Within ML-r2SCAN+rVV10, V(110)/YB6(111) (remark: this method failed a lab check) is found to have an ideal work of separation of 3.8 J m-2.

Within ML-r2SCAN+rVV10 with HSE06 band edges, the R3m InSe(0001)/Fdd2 Sr3P4(100) interface is found to have a ΔEv (InSe relative to Sr3P4) of -0.5 eV.

Within ML-RPBE, a (112)-oriented surface of tetragonal AgPd5Ac2 in P4/mmm is found to have an energy of hydrogen adsorption with the revised Perdew–Burke–Ernzerhof (RPBE) functional of -0.5 eV.

The (10-12) surface of K3YAs2O6 in P-3m1 was studied in ML-r2SCAN, where its valence band maximum below the vacuum level equals 4.1 eV.

tetragonal SnMgLi2Se4 in I-42m was studied in ML-r2SCAN+rVV10, where its direction-averaged phonon thermal conductivity of the isotopically pure crystal at 300 K from the Boltzmann transport equation with r2SCAN equals 7 W m-1 K-1.

A neutral samarium-site vacancy in orthorhombic CuSmLaBaO5 in Cmmm (Sm-rich) was studied in ML-r2SCAN, where its E_form equals 11.2 eV.

Within ML-r2SCAN, amorphous SiO2/HfO2 with an oxide layer of 50% Ac and 50% Ta (remark: a learned potential made the glass; this method failed a lab check; the HfO2 is largely crystalline) is found to have a Vt shift of -0.38 V.

La3TiO6 in P1 (at 300 K) was studied in ML-r2SCAN, where its monoisotopic lattice thermal conductivity equals 3.0 W m-1 K-1.

Within ML-r2SCAN, amorphous SiO2/HfO2 with a mixed-oxide dipole layer (50% Dy, 50% Zr) (remark: a learned potential made the glass; this method failed a lab check; the HfO2 is largely crystalline) is found to have a Vt shift of -0.23 V.

orthorhombic Rh6PtRu2Gd in Cmcm was studied in ML-r2SCAN, where its modulus of elasticity in shear equals 103 GPa.

A nitrogen substitutional on sulfur in rhombohedral IrRbS2 in R-3m was studied in ML-HSE06 (remark: further charges may be stable), where its (0/−) thermodynamic transition level above the valence band edge equals 1.1 eV.

A hydrogen interstitial defect in monoclinic Zr2SrGeO7 in P2 was studied in ML-HSE06 (remark: further charges may be stable), where its (+/0) thermodynamic transition level above the valence band edge equals 4.4 eV.

monolayer ZrS2/Ni(100) was studied in ML-r2SCAN+rVV10 with HSE06 band edges (remark: this method failed a lab check), where its electron Schottky barrier equals 0.5 eV.

Within ML-r2SCAN, orthorhombic PtCoSc4Hf2 in Cmcm is found to have an intraband plasma frequency of 2.0 eV.

Within ML-r2SCAN, a (10-14)-oriented surface of rhombohedral Fe10Be2Mn2Ti5B14 in R3m is found to have a work function of 4.3 eV.

VSn3S4O in P1 was studied in ML-r2SCAN+rVV10, where its effective mass of holes equals 1.7 mₑ.

Na(110)/MoC(10−11) was studied in ML-r2SCAN+rVV10 (remark: this method failed a lab check), where its ideal work of separation equals 1.2 J m-2.

amorphous Si95Sc5 oxynitride with 13% N was studied in ML-r2SCAN (remark: a learned potential made the glass), where its estimated bandgap with tail states equals 3.8 eV.

orthorhombic MgY2Ca in Imm2 was studied in ML-r2SCAN, where its intraband plasma frequency equals 2.4 eV.

Within ML-HSE06, amorphous As–Sb–S (25 at.% As, 18 at.% Sb and 57 at.% S) (remark: a learned potential made the glass) is found to have an estimated electronic gap not counting tail states of 2.4 eV.

Within ML-HSE06+SOC, InAs0.6875P0.3125/ZnS0.25Se0.625Te0.125 on Ge(110) (remark: this method failed a lab check) is found to have a ΔEv (InAs0.6875P0.3125 relative to ZnS0.25Se0.625Te0.125) of 1.0 eV.

Within ML-r2SCAN, monoclinic Mg2K2SeS2 in C2/m is found to have a high-frequency dielectric constant ε∞ (r2SCAN) of 3.5.

Within ML-r2SCAN, V3Ta in contact with a-Al2O3 (remark: a learned potential made the glass; this method failed a lab check) is found to have an effective work function of 3.8 eV.

amorphous Al-Hf-O-N (cation ratio Al:Hf = 65:35, N/(N+O) = 0.24) was studied in ML-r2SCAN+rVV10 (remark: a learned potential made the glass), where its Young modulus equals 166 GPa.

amorphous Si48La41Al11 oxide was studied in an ML model of a learned potential, where its ρ equals 4.2 g cm⁻³.

Within ML-r2SCAN with HSE06 band edges, a tin-on-beryllium antisite defect in tetragonal SnBeAs2 in I-42d (remark: further charges may be stable) is found to have a (+/0) thermodynamic transition level above the valence band edge of 1.3 eV.

Within ML-HSE06+D3, tetragonal Ge2H2S3 in P-42_1c is found to have an estimated band gap of 3.6 eV.

Au and V on each other's sites in orthorhombic VAuO3 in Imma (charge: 0) was studied in ML-r2SCAN, where its total energy change on exchanging the positions of two nearby atoms equals 3.0 eV.

Within ML-r2SCAN+rVV10, Sn3SiS6 in P21/m is found to have a me* of 0.7 mₑ.

Within ML-r2SCAN, orthorhombic Bi3Tb2Y in Cmcm is found to have a modulus of elasticity in shear of 34 GPa.

Si(111) covered by LaNi3, with P segregated at the interface was studied in ML-r2SCAN with HSE06 band edges (remark: this method failed a lab check), where its electron Schottky barrier equals 0.4 eV.

amorphous Si-Ba-O-N (cation ratio Si:Ba = 74:26, N/(N+O) = 0.56) was studied in ML-r2SCAN (remark: a learned potential made the glass), where its static relative permittivity equals 10.